Estimated by a model fitted to DFT

At the ML-HSE06 level, Nb substituting for Al next to the Cr interstitial in B3 AlAs shows a E_B (neutral) of 0.75 eV. At the surrogate HSE06 level, a complex of a B_Hf substitution and a Ni interstitial in monoclinic HfO2 (P21/c) (remark: shallow levels aren't counted) shows a transition level above valence band (+3/+2) of 0.29 eV. According to estimated HSE06, a complex of In substituting for C and Te on the C site in 4H-SiC (P63mc) (remark: shallow levels aren't counted) has a +2/+1 level relative to the VBM of 0.99 eV. At the ML-HSE06 level, the first-neighbour pair formed by substitutional La on the Si site and the Ge_Si substitutional defect in β-Si3N4 shows a binding energy for E_F pinned at mid-gap of -0.02 eV. According to ML-r2SCAN, the Ni interstitial, q = +2 in Cu2O (Pn-3m) (cuprite) has a migration barrier of 0.72 eV. At the surrogate HSE06 level, a complex of Cd occupying one In site and Ni at a site normally held by In at nearest-neighbour separation in zinc-blende InP (remark: shallow levels aren't counted) shows an energy of the 0/-1 transition above the valence band top of 0.32 eV. According to ML-predicted HSE06, the C_O-C_Zr complex in monoclinic ZrO2 has a fixed-charge binding energy for C_O(+2) + C_Zr(0) → C_O–C_Zr(+2) of 4.53 eV. According to surrogate HSE, substitutional C complexed with substitutional vanadium in germanium has a binding energy E_b (isolated defects minus complex) for neutral defects of 0.42 eV. At the estimated HSE06 level, Cl at an O site paired with Fe at a Zn site in wurtzite ZnO shows a charge-neutral pair binding energy of 0.09 eV. At the estimated HSE06 level, P on Si's site next to interstitial Mn in orthorhombic Si2N2O shows an association energy for P_Si(+1) + Mn_i(+1) → P_Si–Mn_i(+2) of -0.47 eV. At the surrogate HSE06 level, substitutional I on the O site as a nearest neighbour of substitutional Hf on the Ge site in α-quartz GeO2 (P3121) shows a binding energy with the Fermi level at the host's own trapped hole's level of 1.05 eV. According to estimated HSE06, S on N's site next to W on Ga's site in wurtzite GaN (P63mc) has a neutral complex dissociation energy of 0.49 eV. According to estimated HSE06, the Fe_Sc-H_i pair in cubic Sc2O3 (remark: shallow levels aren't counted) has a transition level for +3/+2 relative to the VBM of 0.15 eV. At the estimated HSE06 level, a complex of substitutional Nb on the Ga sublattice and substitutional S on the As sublattice in zinc-blende GaAs shows a binding energy (positive if they attract) (Fermi level at the conduction band's bottom) of 0.39 eV. At the ML-predicted HSE06 level, a single Zr atom replacing Si as a nearest neighbour of a single Si atom replacing Hf in HfSiO4 (I41/amd) (remark: shallow levels aren't counted) shows a ε(-2/-4) above the valence band maximum of 6.9 eV. According to surrogate HSE06, F on O's site next to S on O's site in α-quartz SiO2 has a pair binding energy for a Fermi level at the valence band's top of -0.52 eV. According to estimated HSE06, the As_O-V_Ga pair in crystalline InGaZnO4, with Ga and Zn ordered in rows (remark: shallow levels aren't counted) has a thermodynamic charge transition level (+2/+1) from the valence band of 1.73 eV. According to ML-HSE06, a missing Ga atom beside Hf in place of one Ga atom in zinc-blende GaSb has a binding energy (positive if they attract) (Hf_Ga(+1) + v_Ga(-1) → Hf_Ga–v_Ga(0)) of 0.47 eV. According to ML-HSE06, the nearest-neighbour pair of the Be-on-Ce substitution and Zr at a site normally held by Ce in fluorite CeO2 has a complex binding energy for total charge +1 of 0.52 eV. At the ML-estimated r2SCAN level, Sb on interstitial sites, q = +2 in GaP (F-43m) (zinc-blende) shows an energy barrier for diffusion (excluding formation) of 1.18 eV. At the ML-estimated HSE06 level, the 1NN complex of Ge occupying one Al site with Fe occupying one Al site in α-Al2O3 (R-3c) (remark: shallow levels aren't counted) shows a thermodynamic +2/+1 level above the valence band of 0.65 eV. According to ML-r2SCAN, mobile interstitial Pt in the 0 charge state in InGaAs2 (P-4m2) (ordered zinc-blende) has a diffusion barrier of 0.49 eV. According to ML-HSE06, a complex of substitutional Li on the Ti sublattice and an extra, interstitial N atom in rutile (TiO2) (remark: shallow levels aren't counted) has an energy of the -1/-2 transition above the valence band top of 1.79 eV. According to estimated HSE06, an interstitial Cr atom with an extra Na atom between lattice sites as its nearest neighbour in β-Ga2O3 (C2/m) has a pair binding energy for a Fermi level at mid-gap of -0.55 eV.